Estimated by a model fitted to DFT

hafnium oxide (HfO2) in Pca21, no. 29, oxygen-vacancy-assisted migration of oxygen-site tellurium, polar orthorhombic, q = +2 by surrogate r²SCAN -> migration barrier 2.31 eV
zinc oxide (ZnO) in P63mc, no. 186, zinc-vacancy-assisted migration of zinc-site manganese, wurtzite, q = -2 by ML-predicted r²SCAN -> migration barrier 1.05 eV
LiTaO3 in R3c, Ru migration by the interstitial mechanism, rhombohedral, charge +1 by estimated r²SCAN -> migration barrier 2 eV
zirconia (ZrO2) in P42/nmc, no. 137, zirconium-vacancy-assisted migration of zirconium-site aluminum, tetragonal, q = -5 by surrogate r²SCAN -> migration barrier 2.46 eV